Calculated results with some random noise added

According to approximate HSE06, the Ti_Ga-Zn_Ga pair in β-Ga2O3 in C2/m has a complex binding energy for total charge +2 of 0.06 eV.
At the approximate HSE06 level, the 1NN complex of La at a site normally held by Hf with the N-on-O substitution in Hf0.5Zr0.5O2 in hafnia's polar orthorhombic form, with Hf and Zr in alternate (001) planes (remark: La_Hf–N_O(+4) has rearranged away from the named sites; La_Hf–N_O(+4) may not be converged; the host may rearrange around N_O(+5); N_O(+5) may not be converged) shows a reaction energy gain for La_Hf(-1) + N_O(+5) → La_Hf–N_O(+4) of 1.29 eV.
According to approximate HSE06, an Au atom occupying a Si site next to an extra, interstitial H atom in diamond cubic Si in Fd-3m has a binding energy (positive if they attract) (Fermi level at the valence band's top) of 0.56 eV.
According to approximate HSE06, the V_Si-F_i complex in zinc-blende SiGe in F-43m (an ordered alloy) (remark: v_Si–F_i(+1) can rearrange into a lower defect; F_i(+1) can rearrange into a lower defect; F_i can rearrange into a lower defect) has a binding energy of the +1 complex of 1.59 eV.
At the approximate HSE06 level, Ga replacing a Zr atom paired with substitutional Ti on the Zr sublattice in monoclinic ZrO2 shows a binding energy in the neutral charge state of -0.14 eV.
At the approximate HSE06 level, the Ag_Cd-P_Te complex in zinc-blende CdTe in F-43m (remark: the host may rearrange around P_Te(+1)) shows a complex binding energy for total charge +2 of 0.4 eV.
At the approximate HSE06 level, the Hf_La-Sr_La pair in hexagonal La2O3 shows an energy released by the reaction Hf_La(+1) + Sr_La(0) → Hf_La–Sr_La(+1) of 0.5 eV.
At the approximate HSE06 level, the Be_Al-O_As pair in zinc-blende AlAs shows a binding energy of the pair in charge state 0 of 1.08 eV.
According to approximate HSE06, Fe on Ga's site next to interstitial Ga in wurtzite GaN (remark: Fe_Ga–Ga_i(+1) has rearranged away from the named sites) has a pair binding energy at total charge +1 of 2.92 eV.
At the approximate HSE06 level, Al substituting for Ga in the first coordination shell of a single Mg atom replacing Zn in InGaZnO4 in P2/m (an ordered alloy) shows a binding energy for Al_Ga(0) + Mg_Zn(0) → Al_Ga–Mg_Zn(0) of -0.09 eV.
At the approximate HSE06 level, a complex of Si at a Hf site and Zr substituting for Hf in HfO2 in Pca21 shows a fixed-charge binding energy for Si_Hf(-1) + Zr_Hf(0) → Si_Hf–Zr_Hf(-1) of -0.24 eV.
At the approximate HSE06 level, a vacancy on the Sn sublattice paired with a single Ta atom replacing Sn at nearest-neighbour distance in rutile SnO2 (remark: the host may rearrange around Ta_Sn–v_Sn(0); Ta_Sn–v_Sn can rearrange into a lower defect; v_Sn(0) can rearrange into a lower defect; the host may rearrange around v_Sn(0); v_Sn can rearrange into a lower defect) shows a binding energy of the neutral pair of 2.62 eV.